Surrogate-model predictions

ML-estimated r2SCAN+rVV10 run on D0a Cu3Al(021) grown on orthorhombic Ni3B(010) finished: W_sep = 4.69 J m⁻²
ML-estimated r2SCAN+rVV10 run on C49 HfGe2(010) grown on NaCl-type HoS(100) finished: W_sep = 2.31 J m⁻²
ML-estimated r2SCAN+rVV10 run on I4/mmm SrGa4(101) on Pm-3m LaPd3(110) finished: W_sep = 2.88 J m⁻²
ML-estimated r2SCAN+rVV10 run on P63/mmc Mg(0001) on Fdd2 Sr3P4(110) (remark: this method failed a lab check: work of separation) finished: W_sep = 0.71 J m⁻²